As2Mg2OSr2 in I4/mmm; ML-r²SCAN+rVV10; bulk over shear modulus 1.36
Ca3Al in Pnma; ML-r2SCAN; bulk over shear modulus 1.69
Al3Ca3Ga2Ni in Pmm2; ML-r2SCAN; bulk over shear modulus 1.54
Mg3N2OZn in P4/mmm; ML-r2SCAN; bulk over shear modulus 1.42
In4Co4TcGe4Ru3 in Pmmm; ML-r2SCAN; bulk over shear modulus 2.09
Mg4Ni2O8Tc in Pmmn; ML-r²SCAN+U; bulk over shear modulus 1.67
Co2PScSi in I4mm; ML-r2SCAN; bulk over shear modulus 1.63
GaMg3Sn8 in R3m; ML-r2SCAN; bulk over shear modulus 5.39
BaPuBe2ZnS6 in P-1; ML-r2SCAN; bulk over shear modulus 1.85
Gd3Si2O8Br in I4/mcm; ML-r2SCAN; bulk over shear modulus 2.14
LaTl(AsO4)2 in I-4; ML-r2SCAN; bulk over shear modulus 3.34
Co2FeOs in Cmcm; ML-r2SCAN; bulk over shear modulus 2.14